# ML estimates for known or invented materials (not calculations)

compound	symmetry	theory	interconnect figure of merit ρλ [×10⁻¹⁶ Ω m²]
orthorhombic Au<sub>2</sub>CSe	Cmcm, No. 63	ML-DFT (r2SCAN)	28.7
rhombohedral CuZnTeSe	R3m, No. 160	ML-r2SCAN+rVV10	19.3
rhombohedral LaHf<sub>3</sub>AgSn<sub>3</sub>Pt<sub>9</sub>	R3m, No. 160	ML-DFT (r2SCAN)	23.5
monoclinic Zr<sub>2</sub>CoNi	P2<sub>1</sub>/m, No. 11	ML-DFT (r2SCAN)	16.2
tetragonal SrLa<sub>4</sub>Se<sub>5</sub>	I4/mmm, No. 139	ML-r2SCAN+rVV10	18.1
cubic Mo<sub>6</sub>Fe<sub>6</sub>O	Fd-3m, No. 227	ML-DFT (r2SCAN)	19.6
orthorhombic Hf<sub>13</sub>Ti<sub>3</sub>Sn<sub>3</sub>Ru<sub>17</sub>	Pmm2, No. 25	ML-DFT (r2SCAN)	38.5
tetragonal Zr<sub>2</sub>FeGa<sub>8</sub>	P4/mmm, No. 123	ML-DFT (r2SCAN)	19.2
rhombohedral Zn<sub>8</sub>InAgMo<sub>5</sub>As	R-3m, No. 166	ML-DFT (r2SCAN)	23.9
Fe7Ru2Si9	P-3m1	ML-DFT (r2SCAN)	24.9
Y5Hf5Au8	C2/m	ML-DFT (r2SCAN)	29.6
triclinic ordered HfTa<sub>2</sub>Te<sub>1.5</sub>Se<sub>5.5</sub>	P-1, No. 2	ML-r2SCAN+rVV10	94
orthorhombic CaPtZn<sub>2</sub>	Cmcm, No. 63	ML-DFT (r2SCAN)	14.1
ScTiInGa7Rh2	P4/mmm	ML-DFT (r2SCAN)	17.5
rhombohedral ZrNi<sub>3</sub>	R-3m, No. 166	ML-DFT (r2SCAN)	31.9
tetragonal Cr<sub>4</sub>PTe<sub>3</sub>	I4/mmm, No. 139	ML-r2SCAN+rVV10	25.7
Ta10Mn5Ga3Ni18	C2/m	ML-DFT (r2SCAN)	28.1
orthorhombic Mg<sub>15</sub>CoAg<sub>2</sub>Sn<sub>7</sub>Au<sub>7</sub>	Immm, No. 71	ML-DFT (r2SCAN)	20.9
Cu2IrAl	P4/mmm	ML-DFT (r2SCAN)	13.5
Ta4ReC4	I4/m	ML-DFT (r2SCAN)	16.7
tetragonal CuAu<sub>7</sub>Al<sub>2</sub>	I4/mmm, No. 139	ML-DFT (r2SCAN)	10.4
monoclinic BaAg<sub>3</sub>Sb<sub>2</sub>	C2/m, No. 12	ML-r2SCAN+rVV10	46.4
tetragonal Hf<sub>4</sub>Al<sub>5</sub>	I4/mmm, No. 139	ML-DFT (r2SCAN)	15.9
orthorhombic CaIrZn<sub>2</sub>	Pnma, No. 62	ML-DFT (r2SCAN)	21.2